# Machine-learning estimates for real and hypothetical materials (not calculations)

| Formula | Symmetry | Method | Result |
|---|---|---|---|
| Sc4LuNi5 | P4/mmm | ML-r²SCAN | reflectivity at the bottom of the spectral dip 32.9 % |
| C18H28Cl2O2 | P-1 | ML-r2SCAN+rVV10 shifted to the HSE06 gap | energy at which direct absorption first reaches 10 per micrometre 5.27 eV |